These calculated values have been blurred a little, so none is exact

## monoclinic HfO2 in P21/c, C on O's site next to Mg on Hf's site
approximate HSE06 results
binding energy of the pair in charge state +2: 3.35 eV